Surrogate-model predictions

compound; method; remark; separation work [J m-2]
film of cubic Nb3Al2C (100) on orthorhombic GeAsSe (001); ML-estimated r2SCAN+rVV10; this method failed a lab check: work of separation; 1.67
film of cubic TmAu (110) on tetragonal CuAl2 (110); ML-estimated r2SCAN+rVV10; -; 2.37